Estimates for ideal, clean interfaces

{"compound": "BaSnO₃ (100)/TlBr (110)", "method": "surrogate r²SCAN+rVV10", "work of separation [J/m²]": 0.61}
{"compound": "Bi (0001)/Cr₅B₃ (112)", "method": "surrogate r²SCAN+rVV10", "work of separation [J/m²]": 2.13}
{"compound": "I-42d CuInTe2(001) on F-43m LiAlSi(100)", "method": "surrogate r²SCAN+rVV10", "work of separation [J/m²]": 2.03}
{"compound": "Rh (001) coating on CaZrO₃ (001)", "method": "surrogate r²SCAN+rVV10", "remark": "this method failed a lab check: a work of adhesion's change between two substrates", "work of separation [J/m²]": 1.69}
{"compound": "Th (111)/TbHg (100)", "method": "surrogate r²SCAN+rVV10", "work of separation [J/m²]": 2.45}
{"compound": "Sr (111) coating on V-terminated V₂AlC (0001)", "method": "surrogate r²SCAN+rVV10", "remark": "this method has passed no lab check, and failed one on pairs that react", "work of separation [J/m²]": 1.9}
{"compound": "YOF (011̄2)/MoO₃ (100)", "method": "surrogate r²SCAN+rVV10", "work of separation [J/m²]": 0.22}
{"compound": "Pd₃Te₂ (010)/YSe (100)", "method": "surrogate r²SCAN+rVV10", "work of separation [J/m²]": 2.05}
{"compound": "V₃Ge (100)/Ir (111)", "method": "surrogate r²SCAN+rVV10", "work of separation [J/m²]": 5.34}
{"compound": "P21/c Pd7Se2(001) on Fm-3m Th(100)", "method": "surrogate r²SCAN+rVV10", "work of separation [J/m²]": 4.08}
{"compound": "Cmcm NiB(010) on Fm-3m VN(100)", "method": "surrogate r²SCAN+rVV10", "work of separation [J/m²]": 2.57}
{"compound": "P42/mnm IrO2(100) on F-43m GaP(110)", "method": "surrogate r²SCAN+rVV10", "remark": "this method failed a lab check: work of separation", "work of separation [J/m²]": 2.01}
{"compound": "body-centered cubic W (100)/CuInO₂ (011̄2)", "method": "surrogate r²SCAN+rVV10", "remark": "this method failed a lab check: work of separation", "work of separation [J/m²]": 2.86}
{"compound": "CoGa (111)/CdCl₂ (0001)", "method": "surrogate r²SCAN+rVV10", "remark": "this method failed a lab check: work of separation", "work of separation [J/m²]": 0.88}
{"compound": "Pm-3m HoTl(110) on Fm-3m HfC(100)", "method": "surrogate r²SCAN+rVV10", "work of separation [J/m²]": 2.03}
{"compound": "LaB₆ (111)/Ca₂SnO₄ (010)", "method": "surrogate r²SCAN+rVV10", "remark": "this method failed a lab check: work of separation", "work of separation [J/m²]": 1.97}